ML-r²SCAN gives C12H17PO in P21 a r2SCAN-calculated gap in the absence of spin-orbit effects of 4.1 eV. ML-r²SCAN predicts that K3TeO4F in P-43m, #215 has a r2SCAN-calculated gap in the absence of spin-orbit effects of 3.7 eV.